Estimates, from a fitted model

# ML-estimated mean atomic volume [Å³]; ML-estimated Debye temperature θ_D [K]; ML-estimated heat of formation [eV per atom]
NaMg1.6Pb0.4 25.7 258 -0.15
BiI3O12 15.23 256 -0.33
VC5I7ClO2F3 26.9 124 -0.66
KSePt 25.8 170 -0.74
Hg0.8Sr2Ca2Cu3.2O8.13 13.33 387 -2.0
VNaRb2Se4 31.9 146 -1.1
Cc K3NdSe3O12 16.10 283 -1.7
Ag2Cu5TeP3O19 12.29 350 -1.4